| formula | symmetry | case | theory | remark | result |
|---|---|---|---|---|---|
| GeIrSe | P2_1, no. 4 | S-on-Se substitution (SSe), in the growth that favours it most | ML-r²SCAN with HSE06 band edges | further charges may be stable | formation energy with the Fermi level at midgap 0.13 eV |
| orthorhombic CaGe2O5 | - | Co-on-Ge substitution (CoGe), in the growth that favours it most | ML-r²SCAN with HSE06 band edges | further charges may be stable | formation energy with the Fermi level at midgap 0.76 eV |
| δ-SrSiO3 | - | Li-on-Sr substitution (LiSr), in the growth that favours it most | ML-r²SCAN with HSE06 band edges | further charges may be stable | formation energy with the Fermi level at midgap 0.48 eV |
| AgCuHgGeTe4 | I-4 | interstitial H | an ML model of the study of a defect (r²SCAN, against HSE06's band edges) | further charges may be stable | defect formation energy at mid-gap under the most favorable growth conditions 1.46 eV |
| MgZnSn2As4 | I-4, no. 82 | P-on-Sn substitution (PSn), in the growth that favours it most | ML-r²SCAN+rVV10 with HSE06 band edges | further charges may be stable | formation energy with the Fermi level at midgap 0.94 eV |
| ordered In0.5Al0.5Se | I4/mcm, no. 140 | N-on-Al substitution (NAl), in the growth that favours it most | ML-r²SCAN+rVV10 with HSE06 band edges | further charges may be stable | formation energy with the Fermi level at midgap 3.62 eV |
| ordered Cd0.2Zn0.8Se | R3m, no. 160 | Al-on-Zn substitution (AlZn), in the growth that favours it most | ML-r²SCAN with HSE06 band edges | further charges may be stable | formation energy with the Fermi level at midgap -0.29 eV |
| Ca5SrO6 | C2/m, no. 12 | Sr antisite on the Ca site (SrCa), in the growth that favours it most | ML-r²SCAN with HSE06 band edges | further charges may be stable | formation energy with the Fermi level at midgap 0.12 eV |
| La3CuGeSe7 | P6_3, no. 173 | missing La atom (VLa), in the growth that favours it most | ML-r²SCAN+rVV10 with HSE06 band edges | further charges may be stable | formation energy with the Fermi level at midgap 1.47 eV |
| ordered In1.5Al0.5O3 | R-3, no. 148 | Li interstitial (Li_i) | an ML model of the study of a defect (r²SCAN, against HSE06's band edges) | further charges may be stable | defect formation energy at mid-gap under the most favorable growth conditions 0.10 eV |
| Sc2SeS2 | Immm, no. 71 | As-on-Se substitution (AsSe), in the growth that favours it most | ML-r²SCAN with HSE06 band edges | further charges may be stable | formation energy with the Fermi level at midgap 1.12 eV |
| DyCuOSe | P4/nmm, no. 129 | Mg-on-Cu substitution (MgCu) | an ML model of the study of a defect (r²SCAN, against HSE06's band edges) | further charges may be stable | defect formation energy at mid-gap under the most favorable growth conditions 1.89 eV |
| CaAu2S2 | I4_1/amd, no. 141 | Hf-on-Ca substitution (HfCa), in the growth that favours it most | ML-r²SCAN+rVV10 with HSE06 band edges | further charges may be stable | formation energy with the Fermi level at midgap 2.71 eV |
| CaHfS3 | Pnma, no. 62 | Nb-on-Hf substitution (NbHf), in the growth that favours it most | ML-r²SCAN with HSE06 band edges | further charges may be stable | formation energy with the Fermi level at midgap 0.76 eV |
| AgCuS | Pnma, no. 62 | Ti-on-Cu substitution (TiCu), in the growth that favours it most | ML-r²SCAN with HSE06 band edges | further charges may be stable | formation energy with the Fermi level at midgap 2.96 eV |
| Al7BN8 | Cm | C on B's site, in the growth that favours it most | ML-r²SCAN with HSE06 band edges | further charges may be stable | formation energy with the Fermi level at midgap 3.15 eV |
| BiScO3 | Pna2_1, no. 33 | O self-interstitial (O_i), in the growth that favours it most | ML-r²SCAN with HSE06 band edges | further charges may be stable | formation energy with the Fermi level at midgap 0.79 eV |
| Ba2SiSe4 | P2_1/m, no. 11 | K-on-Ba substitution (KBa), in the growth that favours it most | ML-r²SCAN+rVV10 with HSE06 band edges | further charges may be stable | formation energy with the Fermi level at midgap -0.65 eV |
| Ba2Mg3F10 | C2/m, no. 12 | Li interstitial (Li_i), in the growth that favours it most | ML-r²SCAN with HSE06 band edges | further charges may be stable | formation energy with the Fermi level at midgap -1.59 eV |
| TiMnO4 | Pmm2 | Al on Ti's site | an ML model of the study of a defect (r²SCAN, against HSE06's band edges, with one trapped carrier's self-interaction removed) | further charges may be stable | defect formation energy at mid-gap under the most favorable growth conditions 0.68 eV |
| TlAlP2 | P-4m2 | interstitial Br | an ML model of the study of a defect (r²SCAN, against HSE06's band edges) | further charges may be stable | defect formation energy at mid-gap under the most favorable growth conditions 3.39 eV |
| Na3SbSe3 | P2_13, no. 198 | As-on-Se substitution (AsSe) | an ML model of the study of a defect (r²SCAN+rVV10, against HSE06's band edges) | further charges may be stable | defect formation energy at mid-gap under the most favorable growth conditions 1.20 eV |
| In(SH)Se | Cmc2_1, no. 36 | missing Se atom (VSe), in the growth that favours it most | ML-r²SCAN+rVV10 with HSE06 band edges | further charges may be stable | formation energy with the Fermi level at midgap 1.38 eV |
| Sr2SiS4 | Pnma, no. 62 | missing Sr atom (VSr), in the growth that favours it most | ML-r²SCAN with HSE06 band edges | further charges may be stable | formation energy with the Fermi level at midgap 0.63 eV |